monolayer GaS contacted by Zr(0001) was studied in ML-r2SCAN+rVV10, where its unrelaxed work of separation equals 5.73 J/m².

Within ML-r2SCAN+rVV10, monolayer GeS contacted by Cr(110) is found to have a unrelaxed work of separation of 4.61 J/m².

monolayer GeSe contacted by ZrC(100) was studied in ML-r2SCAN+rVV10, where its unrelaxed work of separation equals 1.03 J/m².

monolayer SnS2 on NbC(100) was studied in ML-r2SCAN+rVV10, where its unrelaxed work of separation equals 1.09 J/m².

monolayer GaS contacted by Ag(111) was studied in ML-r2SCAN+rVV10, where its unrelaxed work of separation equals 0.44 J/m².

monolayer MoSSe (Se side down) contacted by TaC(100) was studied in ML-r2SCAN+rVV10, where its unrelaxed work of separation equals 0.64 J/m².

Within ML-r2SCAN+rVV10, monolayer h-BN contacted by CoSi2(111) is found to have a unrelaxed work of separation of 0.29 J/m².

Within ML-r2SCAN+rVV10, monolayer MoSe2 contacted by HfN(100) is found to have a unrelaxed work of separation of 1.35 J/m².

monolayer TiS3 on Pd(110) was studied in ML-r2SCAN+rVV10, where its unrelaxed work of separation equals 1.84 J/m².

Within ML-r2SCAN+rVV10, monolayer PtS2 contacted by Ta(111) is found to have a unrelaxed work of separation of 6.67 J/m².

Within ML-r2SCAN+rVV10, monolayer WSi2N4 contacted by 1T-TaS2 is found to have a unrelaxed work of separation of 0.32 J/m².

Within ML-r2SCAN+rVV10, monolayer InSe on RuO2(110) is found to have a unrelaxed work of separation of 0.35 J/m².

monolayer h-BN on TiTe2 was studied in ML-r2SCAN+rVV10, where its unrelaxed work of separation equals 0.25 J/m².

monolayer WSSe (Se side down) contacted by Ir(110) was studied in ML-r2SCAN+rVV10, where its unrelaxed work of separation equals 1.52 J/m².

monolayer HfSe2 contacted by ZrSiS was studied in ML-r2SCAN+rVV10, where its unrelaxed work of separation equals 0.27 J/m².

Within ML-r2SCAN+rVV10, monolayer BiOCl on Co(10-10) is found to have a unrelaxed work of separation of 0.54 J/m².